Q: What does ML-r2SCAN give for WNi3Ca3 (space group Cmcm, no. 63)?
A: The imaginary part of the dielectric function at 633 nm is 17.2.

Q: What does ML-r2SCAN give for ZnNb2Ge4 (space group C2/m)?
A: The imaginary part of the dielectric function at 633 nm is 24.4.

Q: What does ML-r2SCAN give for BaCaZn10 (space group Pmmm)?
A: The imaginary part of the dielectric function at 633 nm is 27.3.

Q: What does ML-r2SCAN give for PdAl4Zr22 (space group P2/c, no. 13)?
A: The imaginary part of the dielectric function at 633 nm is 23.1.

Task: estimate the ML-r2SCAN result for Ba2MnZnSiRu (space group P4/nmm, no. 129).
Answer: imaginary part of the dielectric function at 633 nm 12.2

Q: What does ML-r2SCAN give for SnZnMnSrGe (space group P4/nmm, no. 129)?
A: The imaginary part of the dielectric function at 633 nm is 19.9.

Q: What does ML-r2SCAN give for ZnGaHf (space group P-62m, no. 189)?
A: The imaginary part of the dielectric function at 633 nm is 23.4.

Q: What does ML-r2SCAN give for CaEuCu2Ge4 (space group P-42m)?
A: The imaginary part of the dielectric function at 633 nm is 13.4.

Task: estimate the ML-r2SCAN result for Al2Mg2IrCa (space group Amm2, no. 38).
Answer: imaginary part of the dielectric function at 633 nm 16.9

Q: What does ML-r2SCAN give for Ca3Y3Ga2GeAu3 (space group P31m, no. 157)?
A: The imaginary part of the dielectric function at 633 nm is 17.9.

Q: What does ML-r2SCAN give for PdAgTe4 (space group C2/m, no. 12)?
A: The imaginary part of the dielectric function at 633 nm is 18.5.

Task: estimate the ML-r2SCAN result for In2Pd3Ba (space group P6/mmm, no. 191).
Answer: imaginary part of the dielectric function at 633 nm 12.5